Values estimated by a neural network for known or invented materials (not calculations).

Formula & Space group & Theory & Estimated band gap Eg [eV] \\
\hline
orthorhombic CsLaHgS3 & #63 & ML-HSE06 hybrid DFT & 2.9 \\
La2RhH6 & I4/mmm & ML-HSE06 hybrid DFT & 0.0 \\
rhombohedral Sr3LaP3 & #161 & ML-HSEsol & 1.6 \\
CaSc2O4 & Pccn & an ML model of an optimally tuned hybrid & 6.1 \\